Surrogate-model predictions for materials that may not exist (not simulated directly).

With ML-r²SCAN, we obtain for V3Fe2Nb2 (R3m) an interband ε2 (0.5 eV) of 100.
With ML-r²SCAN, we obtain for Mg3WP4 (P-1) an interband ε2 (0.5 eV) of 6.0.
Calculations on Hf2In15Ga2N17 (P3m1) with ML-r²SCAN yield an interband ε2 (0.5 eV) of 3.98.
Calculations on YSn2Al (P63/mmc) with ML-r²SCAN yield an interband ε2 (0.5 eV) of 75.
With ML-r²SCAN, we obtain for Yb3NbZn9Ge3B8 (I4/mmm) an interband ε2 (0.5 eV) of 49.
With ML-r²SCAN, we obtain for LaRhInSn (Pmmm) an interband ε2 (0.5 eV) of 50.
Calculations on RbPtSi (Cmce) with ML-r²SCAN yield an interband ε2 (0.5 eV) of 8.2.
With ML-r²SCAN, we obtain for Sc3CoGaAl2Zn2 (Amm2) an interband ε2 (0.5 eV) of 55.